Throughout this document, values are a machine-learned model's estimates of what the named functional would produce, not calculations or measurements. Some random noise has been added.

For the defect binding energy (pair and separate parts all uncharged, positive means bound) for SiGe, ordered as zinc blende (the real alloy is random) with Ba substituting for Ge sitting right next to Zr at an interstitial site, the ML-HSE06 value is 2.4 eV.
We consider one Bi atom in place of a host Si atom placed at the PtGe (MnP type)-on-Si(001) interface (remark: an idealized interface), for which the ML-r2SCAN interfacial dopant segregation energy is -0.59 eV.
The entry for Cu(001) in contact with ζ-Fe2N-type V2C(111) across an interface containing a sheet density of 1.3e15 Zr atoms per cm² (remark: not checked against measurements) records the ML-r2SCAN work of adhesion (energy per area to part the interface into relaxed surfaces, leaving the impurity where the energy is lower) as 3.3 J/m².
Based on ML-r2SCAN+rVV10, the separation energy per unit area (after relaxation, impurity kept on the side that minimizes the energy) for a film of W(110) on B-ended Mo2B(001) (CuAl2 structure) with F at 0.67 monolayer coverage at the interface (remark: this method has passed no lab check, and failed one on pairs that react) is estimated at 0.4 J/m².
Result for Ru at an interstitial site directly beside a vacant O site in rutile SnO2, ML-HSE06 level, association energy (energy released on pairing, with all species neutral): about 2.3 eV.
Method: ML-r2SCAN+rVV10; property: impurity-modified work of separation; structure: an overlayer of Tl(0001) on TiC(001) (rock salt structure) with a sheet density of 8.0e14 Cr atoms per cm² at the buried interface (remark: this method has passed no lab check, and failed one on pairs that react); value: 1.7 J/m².
The ML-HSE06 value of the pair binding energy (energy of the isolated neutral defects minus that of the neutral pair) for substitutional Ti with one Mn atom in an interstitial position as its nearest neighbour in silicon is 1.3 eV.
Note on P occupying one Ge site adjacent to the Na_Ge substitutional defect in Ge: pair binding energy (neutral charge states, negative if unbound) with ML-HSE06 is about 1.8 eV.
